Rough figures, taken from calculations and perturbed at random

| Compound | Symmetry | System | Theory | Remark | Result |
|---|---|---|---|---|---|
| polar orthorhombic HfO₂ | Pca2₁, No. 29 | substitutional Sc impurity at the Hf site paired with a substitutional Si impurity at the Hf site | approximate HSE06 hybrid DFT | the host may rearrange around Sc_Hf–Si_Hf(+1) | (+/0) level relative to the valence band maximum 0.46 eV |
| monoclinic Ga₂O₃ | - | substitutional N impurity at the O site paired with an O-site vacancy | approximate HSE06 hybrid DFT | - | (3+/2+) level relative to the valence band maximum 1.07 eV |
| α-quartz SiO2 | P3221 | P on Si's site | approximate HSE06 hybrid DFT | - | (+/-) level relative to the valence band maximum 6.06 eV |
| α-GaN | - | substitutional Al impurity at the Ga site paired with a Ga interstitial | approximate HSE06 hybrid DFT | Al_Ga–Ga_i(+3) has rearranged away from the named sites; the host may rearrange around Al_Ga–Ga_i(+1) | (3+/+) level relative to the valence band maximum 2.57 eV |